Surrogate-model predictions

ML-estimated r2SCAN predicts that the tungsten–vacancy pair moving on the ruthenium sublattice in hcp Ru [No. 194] has a migration barrier of 2.43 eV.

ML-estimated r2SCAN predicts that Cl migration by the vacancy mechanism in ZrSiO4 [I41/amd] (zircon-type, on O's site, paired with a vacancy of O, charge +1) has a migration barrier of 4.1 eV.

estimated HSE06 gives titanium diffusing interstitially in wurtzite BeO [No. 186] (q=+4) a migration barrier of 2.41 eV.

surrogate r2SCAN gives tungsten diffusing interstitially in polar orthorhombic HfO₂ [No. 29] (q=+3) a migration barrier of 2.93 eV.

ML-predicted r2SCAN predicts that copper diffusing interstitially in zincblende ZnSe [No. 216] (q=+2) has a migration barrier of 0.35 eV.

surrogate r2SCAN gives nickel diffusing interstitially in anatase TiO₂ [No. 141] (q=+3) a migration barrier of 0.89 eV.

surrogate HSE06 gives the lithium–vacancy pair moving on the silicon sublattice in diamond-cubic Si [No. 227] (q=-1) a migration barrier of 1.71 eV.

ML-HSE06 predicts that the iodine–vacancy pair moving on the oxygen sublattice in bixbyite Sc₂O₃ [No. 206] (q=+3) has a migration barrier of 2.37 eV.

estimated r2SCAN predicts that manganese diffusing interstitially in ordered zincblende In₀.₅Ga₀.₅As [No. 115] (q=+1) has a migration barrier of 0.38 eV.

ML-predicted r2SCAN predicts that lanthanum diffusing interstitially in ordered zincblende Si₀.₅Ge₀.₅ [No. 216] (q=+1) has a migration barrier of 1.68 eV.

ML-HSE06 predicts that platinum diffusing interstitially in fluorite-type CaF₂ [No. 225] (q=+2) has a migration barrier of 2.27 eV.

ML-predicted r2SCAN gives vanadium migration by the interstitial mechanism in GaP [F-43m] (zinc-blende, charge +2) a migration barrier of 1.48 eV.